Estimates, from a fitted model

Table. ML-estimated bandgap [eV].
InSnAsS 0.60
Rb3Sb1.69Bi0.31Cl9 [No. 150] 2.70
HgAg2GeS4 [No. 121] 1.72
CsTl2TeO6 2.24
manganese gold selenide (Mn1.65Au0.32Se2.68) 0.90
Tl6SeBr4 1.94
lithium indium gallium sulfide (LiIn0.94Ga0.06S2) 3.48
Al1.95Co0.05O3 5.65
Cu2GeSe2.36S0.64 1.11
potassium yttrium mercury selenide (KYHgSe3) [No. 63] 2.40
GaAs0.8Bi0.2 0.50
MnGeO2 2.55
Hg3PSe4Cl 2.29
Ba3Sb(PO4)3 4.49
yttrium titanium oxide (Y4Ti3O12) 3.79
CdTeS3 1.97
S4SrTm2 2.99
barium niobium lutetium oxide (Ba2NbLuO6) 3.80
Eu0.99Sn0.01CdGeSe4 2.22
SmH3CWO7 4.11
YTaPb1.2Ca0.8O6 3.45
potassium lithium yttrium iodide (K2LiYI6) [No. 14] 3.81
yttrium aluminum nitride (Y0.15Al0.85N) [No. 186] 4.79
KHoIn2ZnTe6 1.40